Surrogate-model predictions

polar orthorhombic HfO2, 1NN complex of the W-on-Hf substitution with one Ta atom in place of a host Hf atom by estimated HSE06 -> charge-conserving binding energy for Ta_Hf(-2) + W_Hf(-3) → Ta_Hf–W_Hf(-5) 0.1 eV
3C-SiC (F-43m), Al occupying one C site next to Ni at an interstitial site by surrogate HSE06 -> Fermi-level-dependent binding energy at mid-gap 1.13 eV
α-Al2O3, Sc at an Al site beside Ga substituting for Al by estimated HSE06 -> binding energy (positive if they attract) (between neutral defects) 0.04 eV
β-Ga2O3, complex of a single Ga interstitial and Nb occupying one Ga site at nearest-neighbour separation by ML-estimated HSE06 -> binding energy when E_F lies at the conduction band's bottom 0.68 eV
diamond cubic Si, P_Si substitutional defect and one Si atom in an interstitial position on neighbouring sites by estimated HSE06 (remark: shallow levels aren't counted) -> transition level above valence band (0/-1) 0.83 eV
hexagonal GaN, F on N's site next to interstitial O by surrogate HSE06 -> stabilization energy of the pair in F_N(+2) + O_i(0) → F_N–O_i(+2) 0.68 eV
ZrO2 (P21/c), As_i [+1], monoclinic by estimated r2SCAN -> energy barrier for diffusion (excluding formation) 2.68 eV